{"compound": "SrCd(MoO4)2", "space_group": "Fm-3, #202", "method": "ML-r2SCAN+U", "longitudinal sound velocity [km s⁻¹]": 4.7}
{"compound": "Ca2SnMo2N4", "space_group": "I4/mmm, #139", "method": "ML-r2SCAN", "maximum local moment m_max [Bohr magnetons]": 0.20}